Estimated by a model fitted to DFT

zinc-blende ZnTe, nearest-neighbor pair of N in place of one Te atom and Ge on the Zn site; ML-estimated HSE06 (remark: shallow levels aren't counted); location of ε(+1/-1) above the valence band edge: 1.11 eV
θ-Al2O3 (space group C2/m), Cd_Al-Co_i complex; ML-predicted HSE06; binding energy (positive if they attract) (Fermi level at the conduction band's bottom): 0.15 eV
bulk 2H-WS2, Al on the W sublattice immediately neighbouring one Be atom in place of a host W atom; ML-estimated HSE06 (remark: shallow levels aren't counted); -2/-3 level, VBM-referenced: 1.19 eV
rhombohedral LaAlO3 (space group R-3c), As on Al's site next to Mo on Al's site; ML-estimated HSE06; binding energy (positive if they attract) (As_Al(+2) + Mo_Al(+2) → As_Al–Mo_Al(+4)): -0.48 eV
wurtzite AlN, diffusing Ni interstitials carrying total charge +1; ML-estimated r2SCAN; migration barrier: 0.98 eV
α-GaN, Lu replacing a Ga atom beside a Ge_Ga substitution; surrogate HSE06; binding energy of the neutral pair: 0.04 eV
zinc-blende BAs, S at an As site next to a V_B vacancy; ML-estimated HSE06; complex binding energy with E_F at the conduction band's bottom: 2.54 eV
wurtzite ZnO, Ca_Zn-Li_Zn pair; surrogate HSE06; neutral-state association energy: 0.18 eV
SiGe, ordered as zinc blende (the real alloy is random), Zn interstitial in the +1 charge state; ML-predicted HSE06; migration barrier: 0.5 eV
β-Si3N4, 1NN complex of the Cd_Si substitutional defect with Ba at a site normally held by Si; ML-HSE06 (remark: shallow levels aren't counted); thermodynamic 0/-1 level above the valence band: 1.42 eV
beta-SiC, Cl_Si-Se_C pair; ML-HSE06; binding energy when E_F lies at the valence band's top: -1.94 eV
ZrO2 (space group P42/nmc), Cd in interstitial configuration carrying total charge +2, tetragonal; ML-predicted HSE06; rate-limiting migration barrier: 1.8 eV
monoclinic hafnium oxide, pair made of a vanadium interstitial defect and a copper interstitial defect; surrogate DFT-HSE06 (remark: shallow levels aren't counted); double acceptor level (−1/−2) above Ev: 5.13 eV
zinc-blende InP (space group F-43m), F_P-Si_In complex; ML-HSE06 (remark: shallow levels aren't counted); 0/-1 ionization level above the VBM: 1.32 eV
litharge-type SnO, Te-on-O substitution and a single Al atom replacing Sn on neighbouring sites; estimated HSE06; equilibrium binding energy at mid-gap: 0.42 eV
rutile GeO2, diffusing La interstitials with charge +3; ML-estimated r2SCAN; energy barrier for diffusion (excluding formation): 1.49 eV
zinc-blende ZnSe, K_Zn-Mn_Zn pair; ML-HSE06; binding energy, neutral complex from neutral partners: 0.88 eV
SiO2 (space group P3221), Pt interstitial with charge +1, α-quartz; ML-estimated r2SCAN; rate-limiting migration barrier: 0.58 eV
bixbyite In2O3, Re on In's site next to interstitial Na; estimated HSE06 (remark: shallow levels aren't counted); +3/+2 ionization level above the VBM: 1.95 eV
GaP (space group F-43m), N in interstitial configuration with charge 0, zinc-blende; surrogate r2SCAN; migration enthalpy: 1.36 eV
hexagonal La2O3 (space group P-3m1), Be in place of one La atom paired with substitutional C on the La sublattice; ML-estimated HSE06; binding energy of the pair in charge state -2: 0.76 eV
ZB GaAs, hafnium substituting for gallium beside fluorine replacing an arsenic atom; ML-HSE06; energy gain upon F_As(-2) + Hf_Ga(+1) → F_As–Hf_Ga(-1): 1.59 eV
LiTaO3, Ge on interstitial sites in the +2 charge state, rhombohedral; surrogate r2SCAN; migration barrier: 1.56 eV
bromellite (BeO), F substituting for O and one K atom in an interstitial position side by side; ML-HSE06; energy released by the reaction F_O(+1) + K_i(+1) → F_O–K_i(+2): -0.83 eV
TiO2, Pd(i), q = +3, rutile; estimated r2SCAN; kinetic barrier to long-range diffusion: 1.22 eV
fluorite CaF2, Cl_F-Te_F pair; ML-predicted HSE06 (remark: shallow levels aren't counted); +5/+4 level, VBM-referenced: 0.98 eV
diamond-cubic Ge, Al-on-Ge substitution next to Pd at a site normally held by Ge; estimated HSE06; binding energy in the neutral charge state: 0.66 eV
diamond, extra, interstitial sodium atom beside titanium in place of one carbon atom; surrogate HSE06; binding energy of the pair in charge state +1: 0.56 eV
zinc-blende GaSb, Nb substituting for Ga directly beside Cl occupying one Sb site; ML-predicted HSE06; binding energy associated with Cl_Sb(+1) + Nb_Ga(0) → Cl_Sb–Nb_Ga(+1): 0.48 eV
cubic BN, Mg_B-Mo_B complex; ML-predicted HSE06 (remark: shallow levels aren't counted); energy of the +1/0 transition above the valence band top: 2.68 eV
β-Ga2O3, complex of N on the O site and a C interstitial; ML-HSE06 (remark: shallow levels aren't counted); +1/0 charge-state transition energy above the VBM: 3.46 eV
cubic Sc2O3 (space group Ia-3), complex of substitutional Hf on the Sc site and substitutional Hf on the Sc site at nearest-neighbour separation; ML-predicted HSE06; pair binding energy at total charge -1: 0.45 eV